Estimates for ideal, clean interfaces

Within surrogate r2SCAN+rVV10, an AlB2-type YSi2 (10-11)/LaMg2 (111) stack is found to have a work of separation of 1.97 J/m². a PbTi3O7 (100)/FeSi (110) stack was studied in surrogate r2SCAN+rVV10, where its work of separation equals 1.12 J/m².